# Estimates from a network trained on simulations for real and hypothetical materials

When Na₂AlZnBr₅ in C2/m is calculated with ML-r²SCAN shifted to the HSE06 gap, the birefringence at a wavelength of 589 nm is 0.05.
We ran ML-r²SCAN+rVV10 shifted to the HSE06 gap on Ce₇DyH₈F₁₆ in R3m and found that its birefringence at a wavelength of 589 nm is 0.04.
When Mg(BH₄)₂ in P4₂/m is calculated with ML-r²SCAN shifted to the HSE06 gap, the birefringence at a wavelength of 589 nm is 0.011.
We ran ML-r²SCAN+rVV10 shifted to the HSE06 gap on Ba₅TeSe₄ in Immm and found that its birefringence at a wavelength of 589 nm is 0.004.
We ran ML-r²SCAN shifted to the HSE06 gap on Pb₂P₂O₅ in P2₁/c and found that its birefringence at a wavelength of 589 nm is 0.05.
We ran ML-r²SCAN+rVV10 shifted to the HSE06 gap on C₁₂H₁₂Cl₂VW₄O₁₀ in P1̄ and found that its birefringence at a wavelength of 589 nm is 0.3.
When Li₅O₄(VO₄)₂ in P1̄ is calculated with ML-r²SCAN shifted to the HSE06 gap, the birefringence at a wavelength of 589 nm is 0.20.
We ran ML-r²SCAN shifted to the HSE06 gap on SrCaV₂Ge₂As₂O₁₆ in P2/c and found that its birefringence at a wavelength of 589 nm is 0.08.
We ran ML-r²SCAN+rVV10 shifted to the HSE06 gap on Li(NH₃)₂Br in C2/c and found that its birefringence at a wavelength of 589 nm is 0.04.
When Hf₃H₆N₂O₄ in P2₁/c is calculated with ML-r²SCAN+rVV10 shifted to the HSE06 gap, the birefringence at a wavelength of 589 nm is 0.09.
We ran ML-r²SCAN+rVV10 shifted to the HSE06 gap on CsLi₂TlTiO₄ in Ima2 and found that its birefringence at a wavelength of 589 nm is 0.04.
We ran ML-r²SCAN shifted to the HSE06 gap on CaBaO₂(O₂) in P1 and found that its birefringence at a wavelength of 589 nm is 0.13.